Estimated by a model fitted to DFT

corundum-structured In2O3 (0001) covered by Na (110)
functional: ML-r2SCAN+rVV10
remark: this method failed a lab check: a work of adhesion's change between two substrates
work of separation: 1.67 J/m²

PdCu3 (110) on Pm (0001)
functional: ML-r2SCAN+rVV10
work of separation: 3.35 J/m²

quartz-structured SiO2 (0001) covered by Na (110)
functional: ML-r2SCAN+rVV10
remark: this method failed a lab check: a work of adhesion's change between two substrates
work of separation: 0.36 J/m²

Fm-3m CaS(100) on Fd-3m ZnCr2O4(100)
functional: ML-r2SCAN+rVV10
work of separation: 1.51 J/m²